formula & space group & method & bulk modulus [GPa] \\
\hline
Ca2LaNbO6 & Pc & ML-DFT-r2SCAN & 134 \\
Ir$_9$Ti$_2$Mg & P4/mmm, No. 123 & ML-DFT-r2SCAN & 289 \\
ZnHf$_2$As & P2$_1$/m, No. 11 & ML-DFT-r2SCAN & 140 \\
AlCuNiCa & R3m, No. 160 & ML-DFT-r2SCAN & 66 \\
BaRaAs$_2$P$_2$Pb$_2$O$_{16}$ & P2$_1$/c, No. 14 & ML-DFT-r2SCAN & 56 \\
TaHfN$_3$ & P6/mmm, No. 191 & ML-DFT-r2SCAN & 256 \\
Pt$_4$NiSr$_2$Ge$_3$ & R$\bar{3}$m, No. 166 & ML-DFT-r2SCAN & 108 \\
InAu$_3$Ba$_2$ & Pmm2, No. 25 & ML-DFT-r2SCAN & 45.2 \\